Surrogate-model predictions

formula & symmetry & case & functional & result \\
\hline
bixbyite Y2O3 & - & Ga on Y's site next to interstitial Li & ML-estimated HSE06 & binding energy (positive if they attract) (Ga_Y(+1) + Li_i(+1) → Ga_Y–Li_i(+2)) 0.31 eV \\
β-SiC & - & substitutional B on the C sublattice paired with substitutional Fe on the Si sublattice & surrogate HSE06 & association energy for B_C(0) + Fe_Si(+1) → B_C–Fe_Si(+1) 1.32 eV \\
wurtzite AlN & - & complex of Li in place of one Al atom and an extra, interstitial N atom & ML-HSE06 & binding energy (positive if they attract) (Fermi level at mid-gap) 1.74 eV \\
zinc-blende GaAs & F-43m & nearest-neighbour configuration of a single Cl atom replacing As and one Cu atom in an interstitial position & ML-HSE06 & complex binding energy with E_F at mid-gap 0.02 eV \\
bixbyite In2O3 & - & B_In-Zr_In pair & ML-HSE06 & Fermi-level-dependent binding energy at the conduction band's bottom 0.19 eV \\
HfZrO4 & Pc & single Ga atom replacing Hf adjacent to La at a site normally held by Zr, an ordered alloy & estimated HSE06 & binding energy evaluated at mid-gap 0.15 eV \\
zinc-blende InP & F-43m & O_i defect with the H interstitial as its nearest neighbour & ML-estimated HSE06 & binding energy with pair and constituents neutral 0.43 eV \\
low quartz (SiO2) & - & nearest-neighbor pair of a H interstitial and P on the O site & ML-estimated HSE06 & binding energy for P_O(-1) + H_i(+1) → P_O–H_i(0) 3.31 eV \\
wurtzite ZnO & - & F substituting for O next to P occupying one O site & ML-predicted HSE06 & Fermi-level-dependent binding energy at the conduction band's bottom 0.58 eV \\
fluorite CaF2 & - & Sr on the Ca site paired with an extra, interstitial Ni atom & ML-HSE06 & charge-conserving binding energy for Sr_Ca(0) + Ni_i(0) → Sr_Ca–Ni_i(0) 0.2 eV \\
silicon & - & one As atom in place of a host Si atom next to the Cr_i defect & surrogate HSE06 & energy gain upon As_Si(+1) + Cr_i(+1) → As_Si–Cr_i(+2) -0.41 eV \\
anatase TiO2 & I41/amd & complex of Be at a Ti site and interstitial Ni & estimated HSE06 & binding energy for E_F pinned at the host's own trapped hole's level 0.75 eV \\